{"formula": "a-Ti0.8In0.2O1.9/GaN", "xc": "ML-r²SCAN with hybrid band edges", "remark": "a learned potential made the glass; this method failed a lab check", "conduction band offset (insulator minus the semiconductor) [eV]": 0.52}
{"formula": "a-Mg0.7Hf0.3O1.3/InGaAs2", "xc": "ML-r²SCAN with hybrid band edges", "remark": "a learned potential made the glass; this method failed a lab check", "conduction band offset (insulator minus the semiconductor) [eV]": 2.67}
{"formula": "a-AlScO3/SiGe3", "xc": "ML-r²SCAN with hybrid band edges", "remark": "a learned potential made the glass; this method failed a lab check", "conduction band offset (insulator minus the semiconductor) [eV]": 2.54}
{"formula": "a-Al0.5Ge0.5O1.27N0.32/4H-SiC", "xc": "ML-r²SCAN with hybrid band edges", "remark": "a learned potential made the glass; this method failed a lab check", "conduction band offset (insulator minus the semiconductor) [eV]": 0.09}
{"formula": "a-Zr0.6Si0.4O1.22N0.52/Si3Ge", "xc": "ML-r²SCAN with hybrid band edges", "remark": "a learned potential made the glass; this method failed a lab check", "conduction band offset (insulator minus the semiconductor) [eV]": 1.26}
{"formula": "a-Sm2O3/WSe2 monolayer", "xc": "ML-r²SCAN with hybrid band edges", "remark": "a learned potential made the glass; this method failed a lab check; 4f levels left out", "conduction band offset (insulator minus the semiconductor) [eV]": 2.47}
{"formula": "a-Y0.9Mg0.1Se1.45/4H-SiC", "xc": "ML-r²SCAN with hybrid band edges", "remark": "a learned potential made the glass; this method failed a lab check", "conduction band offset (insulator minus the semiconductor) [eV]": -0.03}
{"formula": "amorphous Pr0.8Tm0.2O1.6 on Si", "xc": "ML-r²SCAN with hybrid band edges", "remark": "a learned potential made the glass; this method failed a lab check; 4f levels left out", "conduction band offset (insulator minus the semiconductor) [eV]": 1.68}
{"formula": "a-ErPrO3/InGaAs2", "xc": "ML-r²SCAN with hybrid band edges", "remark": "a learned potential made the glass; this method failed a lab check; 4f levels left out", "conduction band offset (insulator minus the semiconductor) [eV]": 2.56}
{"formula": "a-Ti0.6Zr0.4O2/Si", "xc": "ML-r²SCAN with hybrid band edges", "remark": "a learned potential made the glass; this method failed a lab check", "conduction band offset (insulator minus the semiconductor) [eV]": 0.32}
{"formula": "a-Hf2Nd2O7/GaN", "xc": "ML-r²SCAN with hybrid band edges", "remark": "a learned potential made the glass; this method failed a lab check; 4f levels left out", "conduction band offset (insulator minus the semiconductor) [eV]": 1.72}
{"formula": "a-B0.9Sc0.1O1.5/Si", "xc": "ML-r²SCAN with hybrid band edges", "remark": "a learned potential made the glass; this method failed a lab check", "conduction band offset (insulator minus the semiconductor) [eV]": 3.35}
{"formula": "amorphous Zr0.7Al0.3O1.85 on AlGaAs2", "xc": "ML-r²SCAN with hybrid band edges", "remark": "a learned potential made the glass; this method failed a lab check", "conduction band offset (insulator minus the semiconductor) [eV]": 1.04}
{"formula": "a-Ti0.7Ta0.3O2.15/GaN", "xc": "ML-r²SCAN with hybrid band edges", "remark": "a learned potential made the glass; this method failed a lab check", "conduction band offset (insulator minus the semiconductor) [eV]": 0.80}
{"formula": "amorphous La0.8Nb0.2O1.7 on InSb", "xc": "ML-r²SCAN with hybrid band edges", "remark": "a learned potential made the glass; this method failed a lab check", "conduction band offset (insulator minus the semiconductor) [eV]": 3.09}
{"formula": "a-Sc0.6Zr0.4O1.7/InAlAs2", "xc": "ML-r²SCAN with hybrid band edges", "remark": "a learned potential made the glass; this method failed a lab check", "conduction band offset (insulator minus the semiconductor) [eV]": 1.61}
{"formula": "amorphous Zr2Ta2O9 on monolayer MoTe2", "xc": "ML-r²SCAN with hybrid band edges", "remark": "a learned potential made the glass; this method failed a lab check", "conduction band offset (insulator minus the semiconductor) [eV]": 0.83}
{"formula": "a-La0.9Zr0.1O0.94N0.4/4H-SiC", "xc": "ML-r²SCAN with hybrid band edges", "remark": "a learned potential made the glass; this method failed a lab check", "conduction band offset (insulator minus the semiconductor) [eV]": -0.33}
{"formula": "amorphous Sr0.6Ge0.4O1.02N0.25 on 4H-SiC", "xc": "ML-r²SCAN with hybrid band edges", "remark": "a learned potential made the glass; this method failed a lab check", "conduction band offset (insulator minus the semiconductor) [eV]": -0.27}
{"formula": "a-Si0.9Al0.1O1.95/MoSe2 monolayer", "xc": "ML-r²SCAN with hybrid band edges", "remark": "a learned potential made the glass; this method failed a lab check", "conduction band offset (insulator minus the semiconductor) [eV]": 2.55}
{"formula": "amorphous Al0.5Ta0.5O1.45N0.36 on GaN", "xc": "ML-r²SCAN with hybrid band edges", "remark": "a learned potential made the glass; this method failed a lab check", "conduction band offset (insulator minus the semiconductor) [eV]": 1.30}
{"formula": "a-La0.5Te0.5O1.27N0.32/WSe2 monolayer", "xc": "ML-r²SCAN with hybrid band edges", "remark": "a learned potential made the glass; this method failed a lab check", "conduction band offset (insulator minus the semiconductor) [eV]": 1.43}
{"formula": "amorphous Si1O1.45N0.36 on InGaAs2", "xc": "ML-r²SCAN with hybrid band edges", "remark": "a learned potential made the glass; this method failed a lab check", "conduction band offset (insulator minus the semiconductor) [eV]": 4.27}
{"formula": "a-Ta0.9B0.1O2.4/Ge", "xc": "ML-r²SCAN with hybrid band edges", "remark": "a learned potential made the glass; this method failed a lab check", "conduction band offset (insulator minus the semiconductor) [eV]": 1.60}
{"formula": "a-Sc0.8Ge0.2O1.6/GaN", "xc": "ML-r²SCAN with hybrid band edges", "remark": "a learned potential made the glass; this method failed a lab check", "conduction band offset (insulator minus the semiconductor) [eV]": 1.80}
{"formula": "a-Zn2Ta2O7/4H-SiC", "xc": "ML-r²SCAN with hybrid band edges", "remark": "a learned potential made the glass; this method failed a lab check", "conduction band offset (insulator minus the semiconductor) [eV]": 0.31}
{"formula": "a-Ti0.9Y0.1O1.95/InGaP2", "xc": "ML-r²SCAN with hybrid band edges", "remark": "a learned potential made the glass; this method failed a lab check", "conduction band offset (insulator minus the semiconductor) [eV]": 0.66}
{"formula": "amorphous Ba2La2O5 on 3C-SiC", "xc": "ML-r²SCAN with hybrid band edges", "remark": "a learned potential made the glass; this method failed a lab check", "conduction band offset (insulator minus the semiconductor) [eV]": 2.12}
{"formula": "a-Al0.5Hf0.5O1.07N0.46/GaN", "xc": "ML-r²SCAN with hybrid band edges", "remark": "a learned potential made the glass; this method failed a lab check", "conduction band offset (insulator minus the semiconductor) [eV]": 1.51}
{"formula": "a-Zr0.7Nb0.3O2.15/3C-SiC", "xc": "ML-r²SCAN with hybrid band edges", "remark": "a learned potential made the glass; this method failed a lab check", "conduction band offset (insulator minus the semiconductor) [eV]": 1.27}
{"formula": "a-Sr0.6La0.4O1.2/WS2 monolayer", "xc": "ML-r²SCAN with hybrid band edges", "remark": "a learned potential made the glass; this method failed a lab check", "conduction band offset (insulator minus the semiconductor) [eV]": 3.04}
{"formula": "a-Nd0.7Sc0.3O0.91N0.39/4H-SiC", "xc": "ML-r²SCAN with hybrid band edges", "remark": "a learned potential made the glass; this method failed a lab check; 4f levels left out", "conduction band offset (insulator minus the semiconductor) [eV]": -0.27}